Estimates for ideal, clean interfaces

[estimated r²SCAN+rVV10] PtGe₂(110) (Pnnm) grown on PtGe(101) (Pnma): interfacial work of separation = 1.99 J/m²
[estimated r²SCAN+rVV10] Zr₂Ni(101) (I4/mcm) grown on Ir₃Si(001) (I4/mcm): interfacial work of separation = 5.45 J/m²
[estimated r²SCAN+rVV10] Pnma TiSi(110) on R-3c RhF3(10-14) (remark: this method failed a lab check: work of separation): interfacial work of separation = 3.89 J/m²
[estimated r²SCAN+rVV10] SrN₆(113) (Fddd) grown on SrCaSi(100) (Pnma): interfacial work of separation = 0.54 J/m²
[estimated r²SCAN+rVV10] SrGeTeO₆(0001) (P312) grown on B(101̄1) (R3̄m): interfacial work of separation = 0.6 J/m²
[estimated r²SCAN+rVV10] VNi₃(112) (I4/mmm) grown on PtO₂(100) (Pnnm) (remark: this method failed a lab check: work of separation): interfacial work of separation = 4.17 J/m²
[estimated r²SCAN+rVV10] P-6m2 NbN(10-10) on I-42d CdSnAs2(100) (remark: this method failed a lab check: work of separation): interfacial work of separation = 1.11 J/m²
[estimated r²SCAN+rVV10] P4/mbm Nb3B2(110) on Fd-3m ScNi2(100): interfacial work of separation = 4.24 J/m²
[estimated r²SCAN+rVV10] TiN(001)/PtSi(210) (MnP type) (remark: this method has passed no lab check, and failed one on pairs that react): interfacial work of separation = 1.62 J/m²
[estimated r²SCAN+rVV10] I4/mcm W2B(001) on F-43m BeTe(110) (remark: this method failed a lab check: work of separation): interfacial work of separation = 2.35 J/m²
[estimated r²SCAN+rVV10] CuInS₂(110) (I4̄2d) grown on Sc₂Se₃(001) (Fddd): interfacial work of separation = 1.22 J/m²
[estimated r²SCAN+rVV10] SrMnO₃(110) (Pm3̄m) grown on InGaSb₂(100) (P4̄m2) [zincblende (110)]: interfacial work of separation = 1.03 J/m²
[estimated r²SCAN+rVV10] ZrO₂(001) (P4₂/nmc) grown on CaHI(001) (P4/nmm): interfacial work of separation = 0.23 J/m²
[estimated r²SCAN+rVV10] In(101) (I4/mmm) grown on NbP(103) (I4₁md): interfacial work of separation = 1.43 J/m²
[estimated r²SCAN+rVV10] Im-3m Li(100) on Fm-3m RbBr(100) (remark: this method failed a lab check: work of separation): interfacial work of separation = 0.24 J/m²
[estimated r²SCAN+rVV10] P63mc ZnO(11-20) on C2/c LaNbO4(010): interfacial work of separation = 1.5 J/m²
[estimated r²SCAN+rVV10] Ni₂Si(001) (Pnma) grown on ZrB₁₂(100) (Fm3̄m): interfacial work of separation = 3.47 J/m²
[estimated r²SCAN+rVV10] Ti₃O(0001) (P3̄1c) grown on Ti₃Al(0001) (P6₃/mmc): interfacial work of separation = 4.7 J/m²
[estimated r²SCAN+rVV10] Cmcm SrSn(111) on Fd-3m Ge(100) (remark: this method failed a lab check: work of separation): interfacial work of separation = 1.35 J/m²
[estimated r²SCAN+rVV10] BaSiO₃(001) (P2₁2₁2₁) grown on Cs₂HgO₂(001) (I4/mmm): interfacial work of separation = 0.48 J/m²
[estimated r²SCAN+rVV10] Sr(111)/HfO₂(111) (baddeleyite structure) (remark: this method failed a lab check: a work of adhesion's change between two substrates): interfacial work of separation = 0.98 J/m²
[estimated r²SCAN+rVV10] SrTa₂O₆(100) (Pnma) grown on LaAlO₃(101̄4) (R3̄c): interfacial work of separation = 3.33 J/m²
[estimated r²SCAN+rVV10] P63/mmc Dy(10-10) on Pm-3n Mo3Ge(100): interfacial work of separation = 3.43 J/m²
[estimated r²SCAN+rVV10] Mo(110) (Im3̄m) grown on IrSi(011) (Pnma): interfacial work of separation = 4.2 J/m²
[estimated r²SCAN+rVV10] Ti₂GaN(0001) (P6₃/mmc) grown on Nb₅N₆(0001) (P6₃/mcm): interfacial work of separation = 2.3 J/m²
[estimated r²SCAN+rVV10] Ti₃AlC₂(0001) (P6₃/mmc) grown on ZrS₂(0001) (P3̄m1) (remark: this method failed a lab check: work of separation): interfacial work of separation = 2.65 J/m²
[estimated r²SCAN+rVV10] Cd(0001)/TaN-terminated TaN(112̄1) (ε-TaN structure) (remark: this method has passed no lab check, and failed one on pairs that react): interfacial work of separation = 1.71 J/m²
[estimated r²SCAN+rVV10] NbSi₂(101̄0) (P6₂22) grown on Pt₃Si(101̄) (C2/m): interfacial work of separation = 3.92 J/m²
[estimated r²SCAN+rVV10] TiAl₃(101) (I4/mmm) grown on YSi₂(103) (I4₁/amd): interfacial work of separation = 2.61 J/m²
[estimated r²SCAN+rVV10] I4/mmm Ba2SnO4(001) on I4/mmm Sr4P2O(001): interfacial work of separation = 0.84 J/m²
[estimated r²SCAN+rVV10] Fm-3m Ir(111) on I4/mmm NbGa3(001): interfacial work of separation = 4.6 J/m²
[estimated r²SCAN+rVV10] Fe(110) (Im3̄m) grown on YSi₂(112̄0) (P6/mmm): interfacial work of separation = 3.14 J/m²